Estimated by a model fitted to DFT

Q: What does ML-r²SCAN+rVV10 give for Pm-3m HoTl(111) on Fm-3m KBr(110) (remark: this method failed a lab check: work of separation)?
A: The interfacial work of separation is 0.53 J/m².

Q: What does ML-r²SCAN+rVV10 give for Zr<sub>5</sub>Al<sub>3</sub>C(0001)/Y<sub>5</sub>Ge<sub>3</sub>(0001)?
A: The interfacial work of separation is 3.56 J/m².

Task: estimate the ML-r²SCAN+rVV10 result for ErMg(100)/protactinium(110).
Answer: interfacial work of separation 2.64 J/m²

Q: What does ML-r²SCAN+rVV10 give for LaPd<sub>3</sub>(100)/Zr<sub>5</sub>Al<sub>3</sub>C(10-10)?
A: The interfacial work of separation is 3.94 J/m².

Q: What does ML-r²SCAN+rVV10 give for NaInS<sub>2</sub>(10-14)/VFeSb(110)?
A: The interfacial work of separation is 1.31 J/m².

Q: What does ML-r²SCAN+rVV10 give for Cu<sub>3</sub>Al(001)/Nb<sub>2</sub>AlC(0001)?
A: The interfacial work of separation is 4.17 J/m².

Task: estimate the ML-r²SCAN+rVV10 result for Cmmm Nb5B6(010) on Cmcm CaTi2O4(001).
Answer: interfacial work of separation 3.2 J/m²

Q: What does ML-r²SCAN+rVV10 give for Fdd2 Y3Ge5(011) on Fm-3m Ni(100)?
A: The interfacial work of separation is 3.47 J/m².